compound & space group & functional & remark & top zone-centre optical mode [cm^-1] \\
\hline
triclinic Dy₄Zr₃S₁₂ & P1̄ & ML-r²SCAN & without LO-TO splitting & 366 \\
trigonal AlGeSe₃ & P3̄1m & ML-r2SCAN+rVV10 & without LO-TO splitting & 360 \\
Bi6SeO12 & R-3 & ML-r²SCAN & without LO-TO splitting & 683 \\
rhombohedral ordered Y₂Ge₀.₂₅Si₀.₇₅Se & R3̄m & ML-r²SCAN & without LO-TO splitting & 276 \\